| compound | symmetry | system | functional | remark | result |
|---|---|---|---|---|---|
| (310) tetragonal Nb2MnCo5B2 surface | P4/mbm, tetragonal | - | an ML model of the study of adsorption in HSE06 (starting from r²SCAN's structures) | - | HSE06-calculated hydrogen adsorption energy ΔE_H -1.07 eV |
| In0.6875Al0.3125As0.625P0.375/InSb heterostructure, (001) orientation, at the in-plane lattice constant of InAs | - | - | ML-HSE06 with spin–orbit coupling | this method failed a lab check | band offset CBM(InSb) − CBM(In0.6875Al0.3125As0.625P0.375) 0.22 eV |
| CsTlTe | C2/m | - | ML-DFT (r2SCAN) | - | static k value 11.5 |
| amorphous Mo67Ta19Au14 | - | - | ML-DFT (r2SCAN) | a learned potential made the glass; the modulus is about 15% above a fully relaxed glass's | Young's modulus of elasticity 151 GPa |
| triclinic CaY2O4 | P-1, triclinic | T = 300 K | ML-DFT (r2SCAN) | - | isotopically pure lattice thermal conductivity 5.6 W/(m K) |
| amorphous 50.8In2O3-18.6Bi2O3-30.5SnO2 (mol%) | - | - | ML-r²SCAN+rVV10 | a learned potential made the glass | Young's modulus of elasticity 89 GPa |
| amorphous 25Ta2O5-36.2HfO2-30GeO2-8.8SiO2 (mol%) | - | - | ML-r²SCAN with HSE06's shift | a learned potential made the glass; this method failed a lab check | predicted optical band gap (Tauc) 5.02 eV |
| triclinic KNbS5 | P1, triclinic | - | ML-r²SCANh | - | predicted energy gap 2.24 eV |
| tetragonal Sn29Te | I-4, tetragonal | - | ML-DFT (r2SCAN) | - | bulk modulus B 40.0 GPa |
| tetragonal CaAs2Se4 | P4/mmm, tetragonal | neutral missing Se atom, Se-rich growth conditions | ML-r²SCAN+rVV10 | - | defect formation enthalpy ΔHf 0.71 eV |
| triclinic Nb3H28C30BrO8 | P-1, triclinic | T = 300 K | ML-DFT (r2SCAN) | - | isotopically pure lattice thermal conductivity 1.36 W/(m K) |
| DyFeGe2O7 | C2/m | (011) surface | ML-DFT (r2SCAN) | - | surface energy σ 1.09 J m⁻² |